Q: What does ML-DFT (r2SCAN) give for Ba5Nd6O18 (space group R3)?
A: The modulus of rigidity (G) is 45.4 GPa.

Task: estimate the ML-DFT (r2SCAN) result for amorphous Ag72Si28 oxynitride with 21% N (remark: a learned potential made the glass).
Answer: ΔE_form -1.50 eV per atom

Q: What does ML-DFT (r2SCAN) give for the crystalline MoSc–amorphous ZrO2 interface (remark: a learned potential made the glass)?
A: The rigid work of separation is 4.64 J m⁻².

Task: estimate the ML-r2SCAN with HSE06 band edges result for substitutional Ru on the Ta site (Ru_{Ta}) in CsTaB2O6 (space group Pmn2_1) (at the chemical potential limit most favorable to the defect) (remark: further charges may be stable).
Answer: defect formation energy at mid-gap 1.16 eV

Q: What does ML-DFT (r2SCAN) give for amorphous Fe61B12P27 (remark: a learned potential made the glass; the modulus is about 15% above a fully relaxed glass's)?
A: The elastic modulus is 161 GPa.

Q: What does ML-DFT (r2SCAN) give for Y2Al2Ga2RuRh (space group Cmcm)?
A: The plasma frequency is 3.65 eV.

Q: What does ML-r2SCAN+U give for Ba2Bi2O5 (space group Pbam)?
A: The predicted bandgap energy is 1.74 eV.

Task: estimate the ML-DFT (r2SCAN) result for the AlTl–amorphous Al2O3 interface, with 2 interfacial O atoms per nm² (remark: a learned potential made the glass; this method failed a lab check).
Answer: effective work function 3.74 eV

Task: estimate the ML-DFT (r2SCAN) result for ZrW4 (space group I4/m).
Answer: E_form 0.05 eV per atom

Task: estimate the ML-DFT (r2SCAN) result for ScTaAg3Ge2O9 (space group R3m).
Answer: E_form -1.88 eV per atom

Task: estimate the ML-r2SCAN+U result for a neutral vacant Tl site (Va_{Tl}) in RbTl2V3F12 (space group R-3m) (thallium-rich environment).
Answer: defect formation enthalpy ΔHf 1.91 eV

Task: estimate the ML-r2SCAN with HSE06 band edges result for substitutional N on the O site (N_{O}) in KSnO2 (space group P2_1/c) (remark: further charges may be stable).
Answer: acceptor ionization energy (−1/0) 1.49 eV

Q: What does ML-DFT (r2SCAN) give for strontium aluminosilicate (space group P-3m1)?
A: The hole effective mass is 4.2 mₑ.

Q: What does ML-DFT (r2SCAN) give for the (103) surface of BaZnInSn2 (space group I-4m2)?
A: The γ_surf is 0.41 J m⁻².

Q: What does ML-r2SCAN+rVV10 give for the (100) face of CaTmAlSe4 (space group P4/nbm) (remark: 4f levels left out)?
A: The ionization energy is 6.27 eV.

Q: What does ML-HSE06+SOC give for In0.9375Ga0.0625As0.3125P0.6875/InAs0.625P0.375 on AlP(001) (remark: this method failed a lab check)?
A: The valence band offset Ev(In0.9375Ga0.0625As0.3125P0.6875) − Ev(InAs0.625P0.375) is -0.22 eV.

Q: What does ML-r2SCAN+U give for CrV3O9 (space group Cc) (remark: without LO-TO splitting)?
A: The highest Γ-point phonon frequency is 1026 cm^-1.

Q: What does ML-DFT (r2SCAN) give for a neutral vacant Te site (Va_{Te}) in Ba3La3Th7Te9S6 (space group P3m1) (tellurium-rich environment)?
A: The defect formation enthalpy ΔHf is 3.94 eV.

Task: estimate the ML-HSE06+SOC result for the AlP1−xSbx (x = 0.1875)/In0.5Ga0.5As0.875P0.125 interface, pseudomorphic on GaAs(001) (remark: this method failed a lab check).
Answer: valence band offset Ev(AlP0.8125Sb0.1875) − Ev(In0.5Ga0.5As0.875P0.125) -0.54 eV

Q: What does ML-r2SCAN with HSE06 band edges give for a native Bi interstitial (Bi_{i}) in LuBi23Ge2O40 (space group P1) (at the chemical potential limit most favorable to the defect) (remark: further charges may be stable)?
A: The defect formation energy at mid-gap is 1.96 eV.

Q: What does ML-r2SCAN+rVV10 give for melt-quenched amorphous 37Lu2O3-63BaO (mol%) (remark: a learned potential made the glass)?
A: The mass density (ρ) is 7.14 g cm⁻³.

Q: What does ML-DFT (r2SCAN) give for a neutral vacant Bi site (Va_{Bi}) in Bi5S4 (space group C2/m) (bismuth-rich environment)?
A: The defect formation enthalpy ΔHf is -0.36 eV.

Q: What does ML-DFT (r2SCAN) give for the (111) face of CsBiO3 (space group P2_1/c)?
A: The ionization energy is 5.12 eV.

Task: estimate the ML-r2SCAN+U+rVV10 result for VHgI2Cl2 (space group P3).
Answer: E_form -0.86 eV per atom